Rough figures, taken from calculations and perturbed at random

According to approximate HSE06, C on N's site next to a vacancy of N in w-AlN has an energy gain upon C_N(0) + v_N(+2) → C_N–v_N(+2) of 1.25 eV.
At the approximate HSE06 level, a single O vacancy paired with Ti at a site normally held by Zr at nearest-neighbour distance in monoclinic ZrO2 shows a binding energy (positive if they attract) (between neutral defects) of 0.63 eV.